# Learned estimates of DFT results (not simulated directly)

We ran ML-r2SCAN on the (110) surface plane of SrTaMnNiO9F (P4_2nm, no. 102) (from the bulk band edges) and found that its ionization energy is 6.52 eV.
When the (001) surface of Rb2Mg2MnSnTe6 (Fddd) (from the bulk band edges) is calculated with ML-HSE06, the ionization energy is 4.79 eV.
We ran ML-r2SCAN on the (21-1) surface plane of Mg3(PO4)2 (C2/c, no. 15) (from the bulk band edges) and found that its ionization energy is 7.87 eV.
We ran ML-HSE06 on the (100) surface plane of Y2Se3 (P222_1, no. 17) (from the bulk band edges) and found that its ionization energy is 5.68 eV.